Properties predicted by machine learning for possibly hypothetical materials (not simulated directly).

Compound & Space group & Case & Functional & Remark & Result \\
\hline
a-As$_{17}$Ga$_9$Se$_{24}$Te$_{50}$ & - & - & ML-r2SCAN+D3 & a learned potential made the glass & energy of formation (E$_{form}$) -0.04 eV/atom \\
ErZn$_{12}$ on top of 3C-SiC(110) & - & - & ML-DFT (r2SCAN) & - & interface energy per unit area 2.24 J m⁻² \\
cubic Ba$_{24}$W$_6$TcSbO$_{48}$ & Fm$\bar{3}$m & - & ML-DFT (r2SCAN) & - & average linear thermal expansivity at T = 300 K 10.7 ppm/°C \\
Ca5Sn2N6 & C2/c & at 300 K & ML-DFT (r2SCAN) & - & isotopically pure lattice thermal conductivity 1.81 W m⁻¹ K⁻¹ \\
monoclinic Li$_6$Cu$_2$Ge$_2$S$_9$ & Cc & - & ML-DFT (r2SCAN) & - & formation enthalpy -0.92 eV/atom \\
a-SiO$_2$/a-HfO$_2$ interface with Ca–Bi oxide interlayer (cation ratio 50:50) & - & - & ML-DFT (r2SCAN) & a learned potential made the glass; this method failed a lab check; the HfO2 is largely crystalline & Vth change -0.858 V \\
tetragonal CuAuIn$_2$Sn$_4$ & I$\bar{4}$ & - & ML-r2SCAN+rVV10 & without LO-TO splitting & maximum zone-center phonon frequency (no LO-TO splitting) 174 cm-1 \\
monolayer SnSe on Co(10-10) & - & - & ML-r2SCAN+rVV10 with HSE06 band edges & this method failed a lab check & electron Schottky barrier 0.52 eV \\
orthorhombic magnesium chromate(VI) (MgCrO$_4$) & Cmcm & - & ML-DFT (r2SCAN) & - & elastic shear modulus 48.5 GPa \\
tetragonal HfNp$_2$Au$_4$Sb$_4$ & I$\bar{4}$2m & - & ML-hybrid DFT (HSE06) & - & predicted band gap E$_g$ 0.60 eV \\
ZrTa2ZnPt10 & P-62m & - & ML-DFT (r2SCAN) & - & Drude plasma energy ħΩ_p 2.43 eV \\
CoZn$_{13}$ on top of InAlAs$_2$(110) & - & - & ML-r2SCAN with HSE06 band edges & this method failed a lab check & electron Schottky barrier 0.59 eV \\